Predictions of a model fitted to DFT for possibly hypothetical materials (not calculations).

* ordered Hg0.5Cd0.5S (I-42d): ML-r²SCAN C66 23.3 GPa
* CaRhPdAl2 (P4/nmm): ML-r²SCAN C66 39.4 GPa
* Cr2ZrGeSe6 (Fdd2): ML-r2SCAN+rVV10 C66 31.8 GPa
* ZrCuBi (I4/mmm): ML-r²SCAN C66 57.8 GPa
* Ca2Cu3ZnAs4 (P-4m2): ML-r²SCAN C66 26.1 GPa
* NaMgPSO3·9H2O (P21): ML-r2SCAN+rVV10 C66 15.0 GPa
* C12H16I3CsMnO15 (P1): ML-r2SCAN+U+rVV10 C66 8.6 GPa
* Sr4SbO4 (P-1): ML-r²SCAN C66 33.2 GPa